Estimated by a model fitted to DFT

4H-SiC [P63mc], vanadium (V, which isn't a vacancy) on Si's site next to Zn on Si's site / estimated hybrid DFT (HSE06) / association energy (vanadium_{Si}^{-} + Zn_{Si}^{2-} -> (vanadium_{Si}–Zn_{Si})^{3-}, energy cost of separating the pair): -0.86 eV